These calculated values have been blurred a little, so none is exact

approximate HSE06 run on AlN (P63mc), interstitial He atoms with charge 0, wurtzite finished: energy barrier for diffusion (excluding formation) (along [0 0 1]) = 2.22 eV